Every entry in this file is a machine-learned estimate of what the listed functional would return, not a calculated or measured result. Some random noise has been added.

Question: For a single La atom replacing Si immediately neighbouring the W interstitial in Si, what is the defect binding energy (pair and separate parts all uncharged, positive means bound) in surrogate HSE06? Answer: 2.6 eV.
Using surrogate r2SCAN, we find that the solute segregation energy (energy with the dopant at its preferred interface site less that with it in the semiconductor) for the Sr/Si(111) heterointerface hosting one Li atom in an interstitial position (remark: an idealized interface) is -0.7 eV.
The surrogate HSE06 number for the pair binding energy (energy of the isolated neutral defects minus that of the neutral pair) of La on the Si sublattice directly beside Fe on a host lattice site in Si (Fd-3m) is 1.81 eV.
The surrogate HSE06 prediction for the binding energy (cost of moving the two defects far apart, all species neutral) of a single Nb interstitial directly beside the F_Si substitutional defect in SiGe, ordered as zinc blende (the real alloy is random) is 2.4 eV.
At the surrogate r2SCAN+rVV10 level, the relaxed separation work for Sr-ended cubic perovskite-type SrMoO3(001) coated with Sb(0001), with 12.0 atoms/nm² of H at the boundary (remark: this method has passed no lab check, and failed one on pairs that react) is about 0.4 J/m2.
Note that the surrogate HSE06 complex binding energy (sum of the two neutral formation energies minus that of the neutral pair) for one Sc atom in place of a host Ga atom and a single Y atom replacing Ga side by side in wurtzite GaN is about 0.34 eV.
[surrogate HSE06] The neutral binding energy (referenced to the two isolated neutral defects, positive if pairing is favoured) for the Hf-on-Ge substitution and one Ti atom in an interstitial position on neighbouring sites in germanium is 1.43 eV.
We report the surrogate HSE06 defect-pair binding energy (all species neutral, positive for attraction) for the P-on-Sn substitution as a nearest neighbour of Au at a site normally held by Sn in litharge-type SnO as about 1.3 eV.
If surrogate HSE06 is used for the Br_As substitutional defect directly beside an extra N atom between lattice sites in zinc-blende AlAs, the resulting binding energy (drop in energy from two distant neutral defects to one neutral pair) is about 2.0 eV.
Turning to a substitutional B atom at the junction of VIr3 and Ge(001) (remark: an idealized interface), the surrogate r2SCAN bulk-to-interface segregation energy amounts to -1.2 eV.
If surrogate r2SCAN is used for the Re(0001)/TiC(110) (rock salt structure) interface after the addition of a sheet density of 7.6e14 H atoms per cm² (remark: not checked against measurements), the resulting work of separation after relaxation is 3.93 J/m2.
The table lists the surrogate r2SCAN minimum segregation energy (interface minus semiconductor interior, at the most favourable site) for Se at a site normally held by Si at the interface of Si(110) with an overlayer of Ti (remark: an idealized interface) as -2.50 eV.
Surrogate HSE06 | a pair of adjacent defects in 4H-SiC comprising substitutional Bi on the C site and one W atom in an interstitial position | binding energy (separated minus paired, all defects neutral) | about 0.6 eV
